# ML estimates for known or invented materials

At the ML-r2SCAN+rVV10 level, fluorite-structured CeO2 (111) covered by Au (001) (remark: this method failed a lab check) shows an ideal work of separation (W_sep) of 0.86 J/m^2.